# Surrogate-model predictions for possibly hypothetical materials (not calculations)

Within ML-DFT (r2SCAN), the (001) surface of BaPoO3 [Pnma] is found to have an E_surf of 0.45 J/m^2.

the MgSiN2(120)/MgGeO3(110) interface was studied in ML-r²SCAN+rVV10 (remark: this method failed a lab check), where its W_sep equals 1.87 J/m^2.

Within ML-r²SCAN+rVV10, amorphous In58Al24Sn18 oxide (remark: a learned potential made the glass) is found to have a Young's modulus (Y) of 119 GPa.

ScNiSb4 [Pbcm] was studied in ML-DFT (r2SCAN) (remark: without LO-TO splitting), where its highest-frequency Γ mode without LO–TO splitting equals 237 cm⁻¹.

Within ML-r²SCAN with HSE06 band edges, the LaGa2/diamond(100) contact (remark: this method failed a lab check) is found to have an electron injection barrier of 4.24 eV.

BAlSb2 [R3m] (temperature: 300) was studied in ML-r²SCAN+rVV10, where its lattice contribution to the thermal conductivity at 300 K (directional average, single isotope per element, r2SCAN + BTE) equals 79 W/m-K.

non-crystalline Te0.56Sb0.3Se0.14 was studied in ML-r²SCAN+D3 (remark: a learned potential made the glass), where its energy of formation equals -0.02 eV atom⁻¹.

The (0001) face of Y2TaB6 [P6/mmm] was studied in an ML model of the study of adsorption in HSE06+D4 (starting from r²SCAN's structures), where its energy of adsorption of OH from the D4-corrected HSE06 hybrid functional equals -2.62 eV.

Within ML-r²SCAN+rVV10, the (010) face of C14H16BiN6O2 [Cmc2_1] (from the bulk band edges) is found to have a VBM depth below vacuum of 5.21 eV.

Within ML-r²SCAN+rVV10 with HSE06 band edges, La2O2S(0001) with a NdCd(110) overlayer, fit 3 (remark: this method failed a lab check; 4f levels left out) is found to have an electron injection barrier of 0.67 eV.

non-crystalline S0.36Sb0.25Se0.22Ga0.14Ge0.03 was studied in ML-r²SCAN+D3 (remark: a learned potential made the glass), where its predicted Eg (without band tails) equals 1.68 eV.

MgAl2GeN4 [Pmn2_1] was studied in ML-r²SCAN+rVV10, where its predicted energy gap equals 4.06 eV.

Fr2RbCrF6 [Pnma] was studied in ML-r²SCAN+U and HSE06, where its static dielectric constant equals 7.2.

TaCo4As2 [Cmmm] was studied in ML-DFT (r2SCAN), where its shear modulus equals 70 GPa.

Within ML-DFT (r2SCAN), the (104) face of Fe3RhSi4 [P4/mmm] is found to have an E_surf of 1.53 J/m^2.

In4CuAgAu2 [R3m] was studied in ML-DFT (r2SCAN), where its shear modulus equals 19.5 GPa.